Machine-learning estimates, not calculations

cubic Cs$_2$SnCl$_6$(111) on hexagonal CdSe(10$\bar{1}$0) by ML-predicted r²SCAN+rVV10 => ideal work of separation 0.21 J m⁻²
P63/mmc Zn(10-10) on I4/mmm HfH2(112) by ML-predicted r²SCAN+rVV10 => ideal work of separation 2.12 J m⁻²
cubic Ir(110) on trigonal Co$_2$AlSi$_2$(0001) by ML-predicted r²SCAN+rVV10 => ideal work of separation 4.96 J m⁻²
cubic Cu$_3$Au(100) on bcc Mo(111) by ML-predicted r²SCAN+rVV10 => ideal work of separation 3.94 J m⁻²